# Learned estimates of DFT results for materials that may not exist (not calculations)

formula	symmetry	method	result
NiCu3Cr2Sb2O12	No. 201	ML-r2SCAN+U shifted to the HSE06 gap	νd 15.7
Al2ZrO5	No. 15	ML-DFT-r2SCAN	glass limit of κ_lat 2.21 W/m·K